1. Na3LiV2CdO8 (P-1): ML-DFT-r2SCAN static dielectric constant 9.4
2. CeZrBe4Ge4 (P4/mmm): ML-DFT-r2SCAN resistivity at 300 K 28.0 μΩ cm
3. Sr2Ta2O7(010)/ZnPtF6(01-12) interface: ML-r2SCAN+rVV10 with HSE06 band edges valence offset (film less substrate) 1.85 eV
4. SrxPb1−xSnO3 (x = 0.5)/BaTiO3 heterojunction on a (001) NaTa0.5Sb0.5O3 substrate: an ML model of a dielectric-dependent hybrid+SOC (remark: this method failed a lab check) electron barrier from the first layer into the second -0.59 eV
5. ScMn2Ga5Cu6 (P4/mmm), neutral Mn vacancy, Mn-rich conditions: ML-DFT-r2SCAN formation energy 0.62 eV
6. RbAs2F7 (P1), temp. 300 K: ML-DFT-r2SCAN isotopically pure lattice thermal conductivity 0.55 W/(m K)
7. HfO2 (Pca21), Nb on the Hf site: ML-DFT-r2SCAN (remark: further charges may be stable) transition level above valence band (+1/0) 3.65 eV
8. RaMgSi (Pnma): ML-DFT-r2SCAN estimated band gap 0.15 eV
9. Ag2Ga2SSe3 (C2), S vacancy, under the most favorable growth conditions for the defect: ML-r2SCAN+rVV10 with HSE06 band edges (remark: further charges may be stable) formation energy with Fermi level in mid gap 1.58 eV
10. Cs3KNa2As2 (P3m1): ML-DFT-r2SCAN static dielectric constant 13.7
11. amorphous 67TiO2–17GeO2–16TeO2 (mol%): ML-r2SCAN+rVV10 (remark: a learned potential made the glass) density 4.23 g/cm³
12. La2ZnPtO6 (P21/c), C on O's site: ML-DD-RSH-CAM (remark: further charges may be stable) transition level above valence band (+1/0) 2.00 eV
13. Os(0001) coating on NaTaO3(010): ML-r2SCAN+rVV10 with HSE06 band edges electron barrier 0.67 eV
14. NiAs2/4H-SiC(0001) interface: ML-r2SCAN with HSE06 band edges (remark: this method failed a lab check) electron barrier 1.21 eV
15. ErZn12/Ga2AsSb(001) interface: ML-r2SCAN with HSE06 band edges (remark: this method failed a lab check; 4f levels left out) electron barrier 0.03 eV
16. β-AlIn0.25Ga0.75O3/β-Al0.25In0.25Ga1.5O3 on β-Al1.5Ga0.5O3(010): an ML model of a dielectric-dependent hybrid+SOC (remark: this method failed a lab check) electron barrier from the first layer into the second -0.67 eV
17. ordered Co2Ge0.5Si0.5 (Pmn21): ML-DFT-r2SCAN estimated band gap 0.00 eV
18. ErPtGa2 (Cmcm): ML-DFT-r2SCAN bulk modulus 122 GPa
19. Cu2CdSiTeSe3 (Cm), Li on the Cd site: ML-r2SCAN with HSE06 band edges (remark: further charges may be stable) transition level above valence band (0/-1) 0.05 eV
20. Ba5Hf2N6 (P-1), Li on the Hf site: ML-r2SCAN with HSE06 band edges (remark: further charges may be stable) transition level above valence band (0/-1) 0.95 eV
21. amorphous Si59Y41 oxynitride with 26% N: an ML model of a learned potential density 3.80 g/cm³
22. CaPtIn (P-62m): ML-DFT-r2SCAN formation energy -0.91 eV/atom
23. AgAl2RhB (P4/mmm): ML-DFT-r2SCAN formation energy -0.25 eV/atom
24. BaAgBr3 (C2/m): ML-r2SCAN+rVV10 hole mass 2.07 m_e